Surrogate-model predictions

Calculations on P6422 TaSi2(0001) on Amm2 BaTiO3(010) with estimated r²SCAN+rVV10 (remark: this method failed a lab check: work of separation) yield a work of separation W$_{sep}$ of 2 J/m^2.
Calculations on the YGe$_3$(010) [Cmcm]/ZnSiAs$_2$(110) [I-42d] interface with estimated r²SCAN+rVV10 (remark: this method failed a lab check: work of separation) yield a work of separation W$_{sep}$ of 1.7 J/m^2.
With estimated r²SCAN+rVV10, we obtain for the BeF$_2$(10-11) [P3$_1$21]/Na$_2$S(110) [Fm-3m] interface a work of separation W$_{sep}$ of 1.3 J/m^2.
Calculations on the LaRh(010) [Cmcm]/Nb$_5$Se$_4$(110) [I4/m] interface with estimated r²SCAN+rVV10 yield a work of separation W$_{sep}$ of 1.3 J/m^2.